# Properties predicted by machine learning for known or invented materials (not first-principles results)

Task: estimate the ML-HSE06 + SOC result for the Hg₀.₅₆₂₅Mg₀.₄₃₇₅S/In₀.₆₂₅Ga₀.₃₇₅P heterojunction, coherently strained to (001)-oriented GaAs₀.₈₁₂₅Sb₀.₁₈₇₅ (remark: this method failed a lab check).
Answer: CBO (In₀.₆₂₅Ga₀.₃₇₅P − Hg₀.₅₆₂₅Mg₀.₄₃₇₅S) 0.65 eV

Q: What does ML-DFT-r2SCAN give for Ho₃Co₆Sn₂ [Im3̄m]?
A: The unscreened plasma frequency ω_p from the r²SCAN functional is 1.90 eV.

Q: What does ML-DFT-r2SCAN give for the (221) surface of CoRe [Pm-3m]?
A: The surface energy γ is 3.04 J/m^2.

Task: estimate the ML-r²SCAN+rVV10 result for Ge–Si–Te glass (4 at.% Ge, 16 at.% Si and 80 at.% Te) (remark: a learned potential made the glass).
Answer: ρ 5.03 g/cm3

Task: estimate the ML model of the study of adsorption in HSE06+D4 (starting from r²SCAN's structures) result for the (111) surface of V2MnIr [Fm-3m].
Answer: E_ads(H) from HSE06+D4 -0.98 eV

Q: What does ML-r²SCAN+rVV10 give for ordered BaYTe₂.₅S₂.₅ [P1] (remark: without LO-TO splitting)?
A: The highest Γ-point phonon frequency is 349 cm⁻¹.

Task: estimate the ML-r²SCAN+rVV10 result for hexagonal SrIn₂P₂(0001) deposited on fcc Pb(111) (remark: this method failed a lab check).
Answer: work of separation 1.36 J/m^2

Q: What does ML-r²SCAN+rVV10 give for K₂ZnSnSe₄ [P4/nbm] (at 300 K)?
A: The isotopically pure κ_ph is 1.64 W/(m·K).

Task: estimate the ML-r²SCAN+rVV10 result for tetragonal CsN₃(112) deposited on rhombohedral ZnPtF₆(011̄2) (remark: this method failed a lab check).
Answer: work of separation 0.50 J/m^2

Q: What does ML-DFT-r2SCAN give for Fe–B–C glass (55 at.% Fe, 33 at.% B and 12 at.% C) (remark: a learned potential made the glass)?
A: The energy of formation is 0.11 eV atom⁻¹.

Q: What does ML-DFT-r2SCAN give for AgUF₆ [P1̄] (remark: without LO-TO splitting)?
A: The highest Γ-point phonon frequency is 570 cm⁻¹.

Task: estimate the ML-DFT-r2SCAN result for the (311) La₂AuSi₃ surface [Fmmm].
Answer: surface energy γ 1.08 J/m^2

Q: What does ML-r²SCAN+rVV10 give for amorphous Nb53Ti32Ta15 oxide (remark: a learned potential made the glass)?
A: The elastic modulus is 85 GPa.

Q: What does ML-DD-RSH-CAM give for an oxygen vacancy in Rb₃Li₄Sn₂I₃O₁₈ [R32] (remark: further charges may be stable)?
A: The (+/0) level relative to the valence band maximum is 3.20 eV.

Task: estimate the ML-DFT-r2SCAN result for MgPd on InAs(110).
Answer: interface energy 0.55 J/m^2

Q: What does ML-r²SCAN+rVV10 give for Ba₂LuCd₂InF₁₄ [P1̄]?
A: The shear modulus is 29.6 GPa.